| compound | symmetry | functional | result |
|---|---|---|---|
| Al6W3O16 | P-1 | ML-HSE | electronic permittivity 4.50 |
| Hg2GeSe4 | P-42m | ML-r²SCAN | electronic permittivity by r2SCAN 8.9 |
| CdRh2Se4 | Fd-3m | ML-r²SCAN | electronic permittivity 14.0 |
| C10H15CuN3O4 | P-1 | ML-r²SCAN | electronic permittivity 2.83 |
| Ba2Ga4SiGeO12 | Cmcm | ML-HSE | electronic permittivity 3.03 |
| Bi2Br3Cl3 | P6_322 | ML-HSE | electronic permittivity 4.55 |
| Li2AgAlP2 | Ibam | ML-r²SCAN | electronic permittivity by r2SCAN 8.6 |
| MnNb2O6 | C2/m | ML-HSE | electronic permittivity 4.54 |
| CsCaBe2(BO3)2F | P1 | ML-r²SCAN | electronic permittivity by r2SCAN 2.57 |
| CsNiPdF5 | Imma | ML-r2SCAN+U and HSE06 | electronic permittivity 2.58 |
| VO(PO3) | P2_1/c | ML-r2SCAN+U and HSE06 | electronic permittivity 3.37 |
| Mg2La4Se3S5 | P3m1 | ML-r²SCAN | electronic permittivity by r2SCAN 5.67 |
| KRb2Pb3Mg3In3Se12 | P2/c | ML-r²SCAN | electronic permittivity 7.43 |
| SrCaGe2N4 | I-4 | ML-r²SCAN | electronic permittivity by r2SCAN 5.27 |
| La3SnN19O54 | P-1 | ML-r²SCAN | electronic permittivity by r2SCAN 2.58 |
| La3AsS6 | Cmc21 | ML-HSE | electronic permittivity 5.78 |
| Sr6Cr3Fe5OsClO23 | C2/m | ML-HSE | electronic permittivity 5.77 |
| BaNb2O6 | R3m | ML-HSE | electronic permittivity 4.64 |
| Be5SSe4 | R3m | ML-r²SCAN | electronic permittivity 5.49 |
| Rb3Gd3Se2S4 | R-3m | ML-r2SCAN+rVV10 and PBEsol | electronic permittivity 5.36 |
| Ag2In2O3S | C2 | ML-HSE | electronic permittivity 5.28 |
| Li3Y9Al9V8Ga3O48 | P2_1/c | ML-r²SCAN | electronic permittivity by r2SCAN 4.96 |
| Co3S4 | Fd-3m | ML-r2SCAN and HSE06 | electronic permittivity 11.8 |
| Ba(ClO3)2 | C2/c | ML-r²SCAN | electronic permittivity by r2SCAN 2.62 |
| LiH3F4 | R-3c | ML-HSE | electronic permittivity 1.86 |
| BaAlH5 | Pna2_1 | ML-HSE | electronic permittivity 4.17 |
| PbZn8Hg3S12 | C2/c | ML-r²SCAN | electronic permittivity by r2SCAN 6.54 |
| GdTaO4 | Cmc2_1 | ML-r²SCAN | electronic permittivity by r2SCAN 4.65 |
| Cu3NbTe2S2 | Cmm2 | ML-r²SCAN | electronic permittivity by r2SCAN 7.61 |
| BiCuO2 | Pnma | ML-HSE | electronic permittivity 5.91 |
| Rb2HgTaS4 | P-1 | ML-r²SCAN | electronic permittivity by r2SCAN 4.03 |
| AlSCl | P42/mmc | ML-r²SCAN | electronic permittivity 3.94 |